Crystal, Space group, Case, Functional, Remark, Result
hexagonal Ir2Nb3Sn3, P-62m, -, ML-r²SCAN, -, transverse acoustic velocity 2.53 km s⁻¹
rhombohedral H6SnZn, R-3, "vacant Zn site, defect formation energy minimized over growth conditions", ML-r²SCAN with HSE06 band edges, further charges may be stable, formation energy in the 0 charge state with the Fermi level at the valence band maximum 2.99 eV